Task: estimate the ML-r²SCAN result for ScNiGa2 on CdZnTe2(110).
Answer: interface energy 0.51 J m-2

Q: What does ML-r²SCAN give for amorphous Zn63Hf31Si6 oxide (remark: a learned potential made the glass)?
A: The zero-frequency dielectric constant is 14.8.

Task: estimate the ML-HSE06 result for Bi-site Zr (Zr_Bi) in monoclinic bismuth orthophosphate (space group #11) (remark: further charges may be stable).
Answer: (0/-1) CTL above the VBM 4.21 eV

Task: estimate the ML model of the study of adsorption in HSE06 (starting from r2SCAN's structures) result for the (011) surface of La3Mg2InRu4Rh2 (space group Pnma).
Answer: H adsorption energy (HSE06) -0.97 eV

Q: What does ML-r2SCAN+rVV10 with HSE06 band edges give for a body-centered tetragonal In(101) contact on cubic ZnSe2(100) (remark: this method failed a lab check)?
A: The E_c − E_F at the interface is 1.10 eV.

Q: What does ML-r2SCAN with hybrid band edges give for an amorphous HfO1.22N0.52/1L-MoSe2 stack (remark: a learned potential made the glass; this method failed a lab check)?
A: The conduction band discontinuity ΔE_c (positive if higher in Hf1O1.22N0.52) is 1.55 eV.

Task: estimate the ML-HSE06 result for monoclinic yttrium zinc selenide Y2Zn2Se5 (space group #8).
Answer: estimated energy band gap 2.07 eV

Task: estimate the ML-r2SCAN with HSE06's shift result for amorphous Si0.73Zr0.14Al0.13O1.456N0.32 (remark: a learned potential made the glass; this method failed a lab check).
Answer: estimated Tauc bandgap E_g 4.62 eV

Task: estimate the ML-r²SCAN result for the (0 1 0) surface of orthorhombic Zr3CSb (space group #63).
Answer: surface energy per unit area 1.38 J m-2

Q: What does ML-HSE06 give for orthorhombic holmium osmium oxide Ho3OsO7 (space group #20) (remark: 4f levels left out)?
A: The estimated energy band gap is 2.34 eV.

Q: What does ML-r²SCAN give for trigonal Ti12BP3 (space group #143)?
A: The G is 80 GPa.

Q: What does ML-r²SCAN give for cubic intermetallic TiV4Mo (space group #216)?
A: The plasma energy is 3.25 eV.

Task: estimate the ML-PBEsol result for tetragonal Mg24In3Si2NiP6 (space group #115).
Answer: bulk modulus K 54 GPa

Q: What does ML-r²SCAN give for Ni2Si on diamond(111)?
A: The interface energy is 3.54 J m-2.

Q: What does ML-HSE06 give for triclinic Ga5B10H22Cl11 (space group #2)?
A: The estimated energy band gap is 4.85 eV.

Task: estimate the ML-r2SCAN+rVV10 with HSE06 band edges result for Bi-site Sn (Sn_Bi) in rhombohedral bismuth magnesium selenide Bi2MgSe4 (space group #166) (in the growth limit that most favours this defect) (remark: further charges may be stable).
Answer: formation energy (E_F = E_g/2) 0.20 eV